Calculated results with some random noise added

4H-SiC, first-neighbour pair formed by the O_C substitutional defect and Be occupying one Si site / approximate HSE06 / neutral-state association energy 6.14 eV
monoclinic HfO2, interstitial H beside N substituting for O / approximate HSE06 (remark: the host may rearrange around N_O–H_i(+6); N_O–H_i(+6) may not be converged; the host may rearrange around N_O–H_i(+5); N_O–H_i(+5) may not be converged) / E(+6/+5) − E_VBM 0.23 eV
wurtzite GaN, substitutional Mg on the Ga site as a nearest neighbour of one Al atom in place of a host Ga atom / approximate HSE06 / energy released by the reaction Al_Ga(0) + Mg_Ga(-1) → Al_Ga–Mg_Ga(-1) 0 eV
alpha-quartz SiO2, S_O substitution beside hafnium in place of one silicon atom / approximate HSE06 (remark: Hf_Si–S_O(+3) may not be converged; the host may rearrange around Hf_Si–S_O(+2)) / transition level above valence band (+3/+2) 0.46 eV
alpha-Al2O3 (R-3c), Cl at a site normally held by O and La on the Al sublattice side by side / approximate HSE06 (remark: Cl_O–La_Al(-1) has rearranged away from the named sites; the host may rearrange around Cl_O–La_Al(-1); the host may rearrange around Cl_O(-1)) / complex binding energy, Cl_O(-1) + La_Al(0) → Cl_O–La_Al(-1) 0.62 eV